Machine-learning estimates, not calculations

Calculations on UO3 (100) grown on SrHfO3 (010) with surrogate r²SCAN+rVV10 yield a work of separation W_sep of 1.54 J/m2.
Calculations on Pa-3 PdAs2(100) on R-3m KLaS2(10-14) with surrogate r²SCAN+rVV10 (remark: this method failed a lab check: work of separation) yield a work of separation W_sep of 0.65 J/m2.
Calculations on Ac (111) grown on cubic ZrO2 (110) with surrogate r²SCAN+rVV10 (remark: this method failed a lab check: work of separation) yield a work of separation W_sep of 1.63 J/m2.
With surrogate r²SCAN+rVV10, we obtain for Pm-3m ZrIr3(111) on Pcca BiGaO3(010) (remark: this method failed a lab check: work of separation) a work of separation W_sep of 1.18 J/m2.